Rough figures, taken from calculations and perturbed at random

[approximate hybrid DFT (HSE06)] wurtzite GaN (space group P63mc), Zn on Ga's site next to a vacancy of Ga (remark: Zn_Ga–v_Ga(+1) can rearrange into a lower defect; the host may rearrange around Zn_Ga–v_Ga(+1); Zn_Ga–v_Ga(0) can rearrange into a lower defect; the host may rearrange around Zn_Ga–v_Ga(0); Zn_Ga–v_Ga can rearrange into a lower defect): transition level ε(0/+) measured down from the CBM = 1.91 eV
[approximate hybrid DFT (HSE06)] aluminum nitride (AlN), zinc substitutional on aluminum paired with a gallium substitutional on aluminum (ZnAl–GaAl): transition level ε(0/+) measured down from the CBM = 5.9 eV
[approximate hybrid DFT (HSE06)] monoclinic HfO2 (space group P21/c), copper at an interstitial site paired with a carbon substitutional on oxygen (Cu_i–C_O) (remark: a level of C_O–Cu_i may be missing): transition level ε(-/0) measured down from the CBM = 2.82 eV
[approximate hybrid DFT (HSE06)] wurtzite BeO (space group P63mc), hydrogen at an interstitial site paired with a fluorine substitutional on oxygen (H_i–F_O) (remark: some electrons of F_O–H_i(-4) may be the host's own; F_O–H_i(-4) may not be converged): transition level ε(4-/2-) measured down from the CBM = 0.71 eV
[approximate hybrid DFT (HSE06)] alpha-quartz SiO2 (space group P3221), silicon vacancy paired with a carbon substitutional on silicon (VSi–CSi) (remark: C_Si–v_Si(0) may not be converged; the host may rearrange around C_Si–v_Si(-1); C_Si–v_Si can rearrange into a lower defect): transition level ε(-/0) measured down from the CBM = 3.8 eV
[approximate hybrid DFT (HSE06)] theta-Al2O3, aluminum vacancy paired with a hafnium substitutional on aluminum (VAl–HfAl): transition level ε(0/+) measured down from the CBM = 5.14 eV